Estimates from a network trained on simulations for materials that may not exist:

Within ML-PBEsol, the (010) surface of RuAl6 (Cmcm) is found to have a work function Φ of 4.3 eV.
Within ML-r2SCAN with HSE06 band edges, Ga on the Pb site (GaPb) in SrPb$_{2}$In$_{2}$O$_{8}$ (P2$_{1}$/m) (remark: further charges may be stable) is found to have an ε(1-/0) − E$_{v}$ of 1.2 eV.
the TiPt$_{8}$/silicon(001) interface was studied in ML-r2SCAN with HSE06 band edges (remark: this method failed a lab check), where its n-SBH equals 0.6 eV.
Within ML-r2SCAN, the RbAgZrSe$_{3}$ (010) surface (Cmcm) is found to have a γ$_{surf}$ of 0.3 J m⁻².
Within ML-r2SCAN, W2Fe8Ga5 (R3) is found to have a formation enthalpy of 0.0 eV/atom.
Within ML-r2SCAN and r2SCAN+rVV10, FrRbAu$_{4}$P$_{2}$ (I$\bar{4}$m2) is found to have a static ε$_{r}$ of 12.
BaZnTaN$_{3}$ (Cc) was studied in ML-HSE06, where its static ε$_{r}$ equals 14.
FeTa/a-ZrO$_{2}$, with 7 interfacial O atoms per nm² was studied in ML-r2SCAN (remark: a learned potential made the glass), where its unrelaxed interfacial separation energy per unit area equals 3.0 J m⁻².
Within ML-HSE06, KCsMgF$_{4}$ (I4mm) is found to have a predicted bandgap of 8.4 eV.
Within ML-r2SCAN, Ti2Ge8O5 (P21) is found to have a formation enthalpy of -1.4 eV/atom.
The O self-interstitial (O$_{\mathrm{i}}$) in Cd$_{2}$HfO$_{4}$ (Pbam) (defect formation energy minimized over growth conditions) was studied in ML-r2SCAN with HSE06 band edges (remark: further charges may be stable), where its ΔH$_{f}$ (E$_{F}$ = E$_{VBM}$ + E$_{g}$/2) equals 2.3 eV.
Within ML-r2SCAN, a dilute Sb dopant in iron (Fm$\bar{3}$m) is found to have a solution energy relative to the elemental solute of 0.7 eV.
Within ML-r2SCAN, a dilute As dopant in zirconium (Im$\bar{3}$m) is found to have a solution energy relative to the elemental solute of -1.6 eV.
Within ML-r2SCAN+rVV10, the Li$_{3}$In$_{3}$Ga$_{6}$Hg$_{6}$S$_{20}$ (111) surface (C2/c) is found to have an ionisation energy of 5.8 eV.
Li on the As site (LiAs) in LiSiAsSe (Pca2$_{1}$) (defect formation energy minimized over growth conditions) was studied in ML-r2SCAN with HSE06 band edges (remark: further charges may be stable), where its ΔH$_{f}$ (E$_{F}$ = E$_{VBM}$ + E$_{g}$/2) equals 2.0 eV.
the hexagonal indium nitride (10$\bar{1}$0)/monoclinic bismuth dioxide (100) interface was studied in ML-r2SCAN+rVV10 with HSE06 band edges, where its barrier height for holes going from the film to the substrate equals 1.1 eV.